Machine-learning estimates, not calculations

| Crystal | Theory | Work of separation [J/m²] |
|---|---|---|
| F-43m YNiBi(110) on Pnma GeSe(100) | ML-predicted r²SCAN+rVV10 | 1 |
| Nb3Si2(110) [P4/mbm]/erbium(0001) [P6_3/mmc] interface | ML-predicted r²SCAN+rVV10 | 3.66 |